According to ML-r²SCAN, Ba3Mo2N6OSc5 (space group P4mm, no. 99) has a Drude plasma frequency of 2.5 eV.

At the ML-r²SCAN level, Fe8ScZr3 (space group Aea2, no. 41) shows a Drude plasma frequency of 2.8 eV.

At the ML-r²SCAN level, Be3Mo4Nb (space group Pmmm, no. 47) shows a Drude plasma frequency of 5.6 eV.

At the ML-r²SCAN level, La6Ni3Sb2As4 (space group R3m) shows a Drude plasma frequency of 1.5 eV.

According to ML-r²SCAN, IrY2Zn7 (space group P-4m2, no. 115) has a Drude plasma frequency of 5.1 eV.

According to ML-r²SCAN, CCuNSe2Zr2 (space group Cmmm, no. 65) has a Drude plasma frequency of 2.1 eV.

According to ML-r²SCAN+rVV10, PrS6Yb3 (space group F222, no. 22) has a Drude plasma frequency of 0.4 eV.

At the ML-r²SCAN level, AuGaSn (space group P-1) shows a Drude plasma frequency of 6.1 eV.

At the ML-r²SCAN level, Mg4Zn3Sn (space group P4/mmm) shows a Drude plasma frequency of 8.5 eV.

At the ML-r²SCAN level, CuF5PdTl (space group Imma, no. 74) shows a Drude plasma frequency of 0.9 eV.

According to ML-r²SCAN, La4Sn5Si2 (space group Pmm2) has a Drude plasma frequency of 3.2 eV.

According to ML-r²SCAN, Zr2Ta3SiNO6 (space group P-3m1) has a Drude plasma frequency of 2.4 eV.

According to ML-r²SCAN, HfMn2 (space group Fd-3m) has a Drude plasma frequency of 2.7 eV.

At the ML-r²SCAN level, Ga6InRhSr2 (space group Fm-3m, no. 225) shows a Drude plasma frequency of 3.5 eV.

At the ML-r²SCAN level, As2Au4Sr3 (space group C2/m, no. 12) shows a Drude plasma frequency of 3.1 eV.

At the ML-r²SCAN level, Te48Zr25 (space group P2/m, no. 10) shows a Drude plasma frequency of 1.6 eV.

According to ML-r²SCAN, GaSi2Sr6 (space group Immm, no. 71) has a Drude plasma frequency of 1.6 eV.

At the ML-r²SCAN+rVV10 level, Ba5PRh (space group P21/m, no. 11) shows a Drude plasma frequency of 1.2 eV.

At the ML-r²SCAN level, BiCu2Pd2 (space group Amm2, no. 38) shows a Drude plasma frequency of 4.9 eV.

At the ML-r²SCAN level, AsB6N5Rb (space group P4/mbm, no. 127) shows a Drude plasma frequency of 2.8 eV.

At the ML-r²SCAN level, Cu2C (space group P4/nmm) shows a Drude plasma frequency of 6.0 eV.

According to ML-r²SCAN, Al7Au3Ba2O4Ti3 (space group P21/c, no. 14) has a Drude plasma frequency of 2.2 eV.

At the ML-r²SCAN level, Ag2Au2Ca3 (space group C2/m, no. 12) shows a Drude plasma frequency of 4.4 eV.

According to ML-r²SCAN, Al2Cu3Ir4 (space group P-3m1, no. 164) has a Drude plasma frequency of 5.2 eV.

According to ML-r²SCAN, La6Sc2Si10Pt9 (space group Immm) has a Drude plasma frequency of 2.8 eV.

At the ML-r²SCAN level, Rh4AlIn (space group Pnma) shows a Drude plasma frequency of 2.8 eV.

At the ML-r²SCAN level, Ag3Ca3In2Pt (space group P-62m, no. 189) shows a Drude plasma frequency of 4.3 eV.

At the ML-r²SCAN level, Cr4CoAl2B4 (space group Pmc21) shows a Drude plasma frequency of 1.6 eV.

At the ML-r²SCAN level, ErGaGe6Pt12Sr2 (space group Pm, no. 6) shows a Drude plasma frequency of 3.0 eV.

At the ML-r²SCAN level, Ca3Ge3Pd2 (space group Cmcm, no. 63) shows a Drude plasma frequency of 3.4 eV.

At the ML-r²SCAN level, As7Ni12Rh2 (space group P-6, no. 174) shows a Drude plasma frequency of 2.5 eV.

At the ML-r²SCAN level, Ca3Co2Mg (space group Cmmm, no. 65) shows a Drude plasma frequency of 2.4 eV.